Rough figures, taken from calculations and perturbed at random

Task: estimate the approximate HSE06 result for the nearest-neighbour configuration of one Si atom in place of a host Hf atom and a single Ta atom replacing Hf in m-HfO2.
Answer: pair binding energy (Si_Hf(+1) + Ta_Hf(+1) → Si_Hf–Ta_Hf(+2)) 0.25 eV